Surrogate-model predictions for possibly hypothetical materials.

RaO2 (space group C2/c)
functional: ML-DFT (r2SCAN)
inverse volume compressibility: 64 GPa

PdSbPo (space group Pca2_1)
functional: ML-DFT (r2SCAN)
lowest bare plasma energy over all polarisations: 3.59 eV

NaCu4NO7 (space group P6_3mc)
functional: ML-DFT (r2SCAN)
highest piezoelectric d constant for shear deformation: 7.4 pC/N

Ra2GeF8 (space group C2/m)
functional: ML-DFT (r2SCAN)
vib. free energy (100 K): 43.4 meV/atom

TmMnIrSi2 (space group I-4m2)
functional: ML-DFT (r2SCAN)
elastic stiffness C44: 98.8 GPa

ZrN(100) on Po(110), coincidence cell 3
functional: ML-r2SCAN+rVV10
contact potential difference (CPD): -2.44 eV

C11H14BrNO3 (space group P2_1)
functional: ML-r2SCAN+rVV10 shifted to the HSE06 gap
lowest photon energy with direct absorption coefficient α_dir ≥ 1 μm⁻¹: 4.77 eV

Ba8PdPt2In (space group P2/m)
functional: ML-DFT (r2SCAN)
lowest volume plasmon energy Ep: 6.9 eV